| Compound | Symmetry | Method | Shear wave velocity [km/s] |
|---|---|---|---|
| CaRhAl₄ | #51 | ML-r2SCAN | 3.86 |
| DyNiC₄ | #139 | ML-r2SCAN | 3.43 |
| ScZrPd₄ | #119 | ML-r2SCAN | 2.35 |
| BaSrIrGa | R3m | ML-r2SCAN | 1.113 |
| Mn3CrB6Te2O24 | P1 | ML-r2SCAN+U | 3.75 |
| C₆H₅O₃PSn (tin(II) phenylphosphonate) | #9 | ML-r2SCAN | 1.80 |
| Sr3CaB24 | P4/mmm | ML-r2SCAN | 6.02 |
| Ge₆H₁₆Cu₂N₂O₁₂ | #2 | ML-r2SCAN+rVV10 | 1.95 |
| Co₆CuNi₂Ge₂Pd₄Pt₆ | #129 | ML-r2SCAN | 2.35 |
| Th₂Se₃ (thorium sesquiselenide) | #65 | ML-r2SCAN | 2.00 |
| Y₄MgZn₂Al | #166 | ML-r2SCAN | 2.81 |
| MgCoZr₂O₆ | #146 | ML-r2SCAN | 3.73 |
| CaNb2GeSi | I4mm | ML-r2SCAN | 2.89 |
| ScY₂Ni₆ | #191 | ML-r2SCAN | 2.48 |
| SnCdSe₂ | #142 | ML-r2SCAN+rVV10 | 1.90 |
| Pt2AuY8 | Immm | ML-r2SCAN | 1.99 |
| Ge8Mn4O3 | C2/m | ML-r2SCAN | 2.69 |
| YAgSnSb | P4/nmm | ML-r2SCAN | 2.07 |
| Sr₇InSi₆Pd₁₂ | #136 | ML-r2SCAN | 2.21 |
| HoFe2Zr2 | I4/mmm | ML-r2SCAN | 1.88 |
| PtSe | #160 | ML-r2SCAN | 1.90 |
| La₃Cu₂Ni₂Ag₂Sn₂ | #166 | ML-r2SCAN | 1.86 |
| BaRuTaO₆ | #149 | ML-r2SCAN | 2.50 |
| BaY₂PtO₅ | #127 | ML-r2SCAN | 2.91 |
| Cu₂WS₄ (copper tungsten sulfide) | #2 | ML-r2SCAN | 1.86 |
| VCoAl2 | P4/mmm | ML-r2SCAN | 4.44 |
| Ni₆Pt₂C | #225 | ML-r2SCAN | 2.33 |
| ThPtGa | #189 | ML-r2SCAN | 1.99 |
| Ce₂GdCrRh₂O₉ | #5 | ML-r2SCAN+U | 3.06 |
| Ru₂IrGa₃ | #65 | ML-r2SCAN | 2.94 |
| SrSc₄In₅ | #123 | ML-r2SCAN | 1.94 |
| Ti2ZnMg | Immm | ML-r2SCAN | 3.36 |